ML estimates for known or invented materials (not calculations).

Compound & Symmetry & System & Theory & Result \\
\hline
Sr2Rh2P2Fe & C2/m & - & ML-r2SCAN & formation enthalpy -0.87 eV per atom \\
Ca2Zn3SeS4 & I-4m2 & (001) surface, from the bulk band edges & ML-HSE06 & ionization potential 6.37 eV \\